Machine-learning estimates, not calculations

monoclinic HfO2, Ti on the Hf sublattice in the first coordination shell of the Fe-on-Hf substitution; ML-predicted HSE06 (remark: shallow levels aren't counted); 0/-1 thermodynamic level (from VBM): 1.14 eV
cubic BAs, single Ta atom replacing B with one Co atom in an interstitial position as its nearest neighbour; ML-HSE06 (remark: shallow levels aren't counted); (+2/+1) level measured from the valence band maximum: 0.61 eV
rock-salt MgO, Ge substituting for Mg adjacent to Sn on the Mg sublattice; ML-HSE06 (remark: shallow levels aren't counted); ε(0/-2) above the valence band maximum: 5.93 eV
bixbyite Y2O3, nearest-neighbor pair of a S_O substitution and a N atom occupying an O site; ML-predicted HSE06 (remark: shallow levels aren't counted); location of ε(+3/+1) above the valence band edge: 1.83 eV
β-Si3N4, C_N-Sr_Si pair; surrogate HSE06 (remark: shallow levels aren't counted); thermodynamic -2/-3 level above the valence band: 3.88 eV
CaF2 [Fm-3m], Ti on Ca's site next to Y on Ca's site; ML-estimated HSE06 (remark: shallow levels aren't counted); ε(+1/0) above the valence band maximum: 8.5 eV
wurtzite GaN, interstitial Li atom adjacent to the H_i defect; surrogate HSE06 (remark: shallow levels aren't counted); +2/0 ionization level above the VBM: 2.21 eV
wurtzite AlN, interstitial chromium beside titanium on the aluminum site; surrogate HSE06 (remark: shallow levels aren't counted); +2/+1 ionization level above the VBM: 2.46 eV
rutile SnO2, Fe_i interstitial beside calcium replacing a tin atom; ML-predicted HSE06 (remark: shallow levels aren't counted); +1/0 level, VBM-referenced: 1.62 eV
alpha-quartz SiO2, P at a site normally held by Si paired with a single Cd atom replacing Si at nearest-neighbour distance; ML-predicted HSE06 (remark: shallow levels aren't counted); -1/-3 ionization level above the VBM: 7.41 eV
crystalline InGaZnO4, with Ga and Zn ordered in rows, complex of the As-on-In substitution and one Zn atom in place of a host Ga atom at nearest-neighbour separation; estimated HSE06 (remark: shallow levels aren't counted); transition level above valence band (+1/-1): 2.8 eV
2H-MoS2 [P63/mmc], yttrium in place of one molybdenum atom beside arsenic on the molybdenum site; ML-estimated HSE06 (remark: shallow levels aren't counted); transition level for 0/-1 relative to the VBM: 0.2 eV